The ML-estimated refractive index of RbMnCl3 (rubidium manganese trichloride) is close to 1.65.
K2TiAgF6 (RT): ML-estimated index n = 1.57